Q: What does ML-r²SCAN give for the (201) surface of nickel ditelluride (NiTe₂) (Pa3̄)?
A: The surface energy γ is 0.41 J/m^2.

Q: What does ML-PBEsol give for the (210) surface of vanadium aluminum carbide (VAlC₂) (P4/mmm)?
A: The surface energy γ is 1.42 J/m^2.